At the ML-r2SCAN level, a-SiO2/a-HfO2 (oxide layer: 50% Ag + 50% Sr) (remark: a learned potential made the glass; this method failed a lab check; the HfO2 is largely crystalline) shows a threshold shift of -1.17 V.
According to ML-r2SCAN, an amorphous SiO2/HfO2 stack with an oxide layer whose cations are 50% lanthanum and 50% gadolinium at a combined areal density of 3.6×10¹⁴ cm⁻² (remark: a learned potential made the glass; this method failed a lab check; the HfO2 is largely crystalline) has a threshold shift of -0.56 V.
At the ML-r2SCAN level, an amorphous SiO2/HfO2 stack with an oxide layer whose cations are 50% strontium and 50% sodium at a combined areal density of 10.9×10¹⁴ cm⁻² (remark: a learned potential made the glass; this method failed a lab check; the HfO2 is largely crystalline) shows a threshold shift of -1.42 V.
At the ML-r2SCAN level, a-SiO2/a-HfO2 (oxide layer: 75% Nb + 25% Ra) (remark: a learned potential made the glass; this method failed a lab check; the HfO2 is largely crystalline) shows a threshold shift of -0.56 V.
At the ML-r2SCAN level, a-SiO2/TaO_x/a-HfO2 (remark: a learned potential made the glass; this method failed a lab check; the HfO2 is largely crystalline) shows a threshold shift of -0.22 V.
At the ML-r2SCAN level, a-SiO2/a-HfO2 (Sr oxide layer, 10.9×10¹⁴ cations cm⁻²) (remark: a learned potential made the glass; this method failed a lab check; the HfO2 is largely crystalline) shows a threshold shift of -1.15 V.
At the ML-r2SCAN level, a-SiO2/a-HfO2 (oxide layer: 75% Y + 25% Tc) (remark: a learned potential made the glass; this method failed a lab check; the HfO2 is largely crystalline) shows a threshold shift of -0.36 V.
According to ML-r2SCAN, a-SiO2/a-HfO2 (oxide layer: 50% Ba + 50% Tm) (remark: a learned potential made the glass; this method failed a lab check; the HfO2 is largely crystalline) has a threshold shift of -0.89 V.
According to ML-r2SCAN, amorphous SiO2/HfO2 with an oxide layer of 75% Ce and 25% Ta (remark: a learned potential made the glass; this method failed a lab check; the HfO2 is largely crystalline) has a threshold shift of -0.47 V.
According to ML-r2SCAN, amorphous SiO2/HfO2 with an oxide layer of 50% Ag and 50% Ba (remark: a learned potential made the glass; this method failed a lab check; the HfO2 is largely crystalline) has a threshold shift of -1.22 V.
According to ML-r2SCAN, a-SiO2/a-HfO2 (oxide layer: 75% Yb + 25% B) (remark: a learned potential made the glass; this method failed a lab check; the HfO2 is largely crystalline) has a threshold shift of -0.23 V.
At the ML-r2SCAN level, a-SiO2/a-HfO2 (oxide layer: 75% Ga + 25% Ba) (remark: a learned potential made the glass; this method failed a lab check; the HfO2 is largely crystalline) shows a threshold shift of -0.41 V.